Estimated by a model fitted to DFT

| Compound | Case | Functional | Fixed-charge binding energy (q = -1) [eV] |
|---|---|---|---|
| monoclinic HfO2 | Te replacing an O atom next to Ti on the Hf site | surrogate HSE06 | 0.94 |